Estimates from a network trained on simulations for materials that may not exist

LiAlO2(100) (γ-LiAlO2 type)–W(110) interface / ML-r²SCAN+rVV10 with HSE06 band edges / electron barrier: 2.28 eV
R-3m YCN2(01-12) on Pm-3m CsHgF3(100) / ML-r²SCAN+rVV10 with HSE06 band edges / valence offset (film less substrate): 1.63 eV